Estimates, from a fitted model

Columns: ML-estimated band-gap energy [eV]; ML-estimated Debye temperature [K]; ML-estimated volume per atom [Å³]
Ge₀.₇TePb₀.₃: 0.51 175 29.3
PtEuS₂ (R3̄m): 0.96 203 21.5
ZnH₄Ru₃K₄O₂: 1.70 256 17.10
Al₂Co₀.₁O₆Zn₂.₉ (Cc): 4.07 523 11.26
Ag0.25K0.75AlSiS4: 3.64 275 24.1
RbY₀.₇In₀.₃Te₃O₈: 3.63 249 17.29
Sr₀.₈Zn₀.₂O: 4.40 400 15.55
Cs2KLuBr6 (Fm-3m): 5.77 132 38.6
Cs₂CuCl₃.₅₆Br₀.₄₄ (I4/mmm): 2.01 134 32.5
SnHgCuAgS₄: 0.99 213 22.6
Hg₀.₂In₀.₈Sb₀.₈Te₀.₂: 0.13 180 33.9
PtRb₂C₄I₂N₄: 3.22 154 24.2
RbCeSe4: 1.56 182 30.2
SrGeN2: 3.36 402 14.65
Ge₀.₂₄Pb₀.₉₅Se₀.₇₆S₀.₀₅: 0.63 150 28.1
Eu₂S₃ (P321): 1.67 260 22.5
Dy₃.₇₈Y₂.₂₂MgSi₂Se₁₄: 1.94 246 23.9
PdSe₁.₉₆Te₀.₀₄: 0.63 201 21.3
ZnAgPS3: 2.65 253 20.2
Y₂STe₂: 1.39 232 29.4
ZnDyRbS₃ (Cmcm): 3.28 237 25.4
In₀.₂As₁.₈Se₃: 1.56 183 25.8
Sr₃GeI₂: 1.34 186 38.0
I0.95Br0.05: 1.20 102 43.0
Hg₀.₆Cd₀.₄In₂Te₄: 1.00 156 34.1
Cu3NbS3.45Se0.55: 2.45 287 20.4
Zn₃SSe₂: 2.87 291 21.7
TeO2.09F0.91: 3.46 285 14.03
Li₀.₉Na₀.₁OH: 6.19 474 8.84
Mg2ZnS3: 4.31 356 21.4
zinc nitride fluoride (Fm3̄m): 3.33 403 11.61
Cs₂AgBiBr₂.₇₁I₃.₂₉: 2.06 124 40.0